Surrogate-model predictions

{"formula": "CaF2", "sg": "Fm-3m", "case": "La migration by the interstitial mechanism, fluorite-type, charge +3", "xc": "surrogate HSE06 hybrid DFT", "migration barrier [eV]": 3}
{"formula": "Al2O3", "sg": "C2/m", "case": "As migration by the vacancy mechanism, θ-phase, on O's site, paired with a vacancy of O, charge -1", "xc": "estimated r2SCAN meta-GGA", "migration barrier [eV]": 4.14}
{"formula": "diamond-cubic Si", "sg": "Fd-3m", "case": "nickel–vacancy pair moving on the silicon sublattice, q=-2", "xc": "ML-predicted r2SCAN meta-GGA", "migration barrier [eV]": 1.43}
{"formula": "4H-SiC", "sg": "P6₃mc", "case": "magnesium–vacancy pair moving on the silicon sublattice, q=-2", "xc": "surrogate r2SCAN meta-GGA", "migration barrier [eV]": 3.89}
{"formula": "monoclinic ZrO₂", "sg": "P2₁/c", "case": "Crᵢ diffusion, q=+1", "xc": "ML-estimated r2SCAN meta-GGA", "migration barrier [eV]": 2.7}
{"formula": "Si2N2O", "sg": "Cmc21", "case": "Ge migration by the interstitial mechanism, orthorhombic, charge -2", "xc": "surrogate r2SCAN meta-GGA", "migration barrier [eV]": 0.95}
{"formula": "orthorhombic YF₃", "sg": "Pnma", "case": "Geᵢ diffusion, q=-2", "xc": "ML-estimated r2SCAN meta-GGA", "migration barrier [eV]": 0.83}
{"formula": "InP", "sg": "F-43m", "case": "N migration by the interstitial mechanism, zinc-blende, charge -1", "xc": "estimated HSE06 hybrid DFT", "migration barrier [eV]": 1.67}
{"formula": "zincblende CdTe", "sg": "F-43m", "case": "Reᵢ diffusion, q=+1", "xc": "ML-estimated r2SCAN meta-GGA", "migration barrier [eV]": 1}
{"formula": "LiTaO3", "sg": "R3c", "case": "Se migration by the vacancy mechanism, rhombohedral, on O's site, paired with a vacancy of O, charge +2", "xc": "ML-estimated r2SCAN meta-GGA", "migration barrier [eV]": 2.5}